Machine-learning estimates, not calculations

## c-Si, one Ag atom in place of a host Si atom and In substituting for Si side by side
estimated HSE06 results
binding energy when E_F lies at the valence band's top: 1.41 eV

## 4H-SiC (P63mc), Pd on Si's site next to interstitial O
ML-predicted HSE06 results
equilibrium binding energy at mid-gap: 0.77 eV

## baddeleyite-type HfO2, vacancy on the O sublattice in the first coordination shell of P on the Hf sublattice
estimated HSE06 results
binding energy (positive if they attract) (between neutral defects): 1.64 eV

## α-Al2O3, C on O's site next to interstitial Be
estimated HSE06 results
remark: shallow levels aren't counted
energy of the +6/+5 transition above the valence band top: 0.96 eV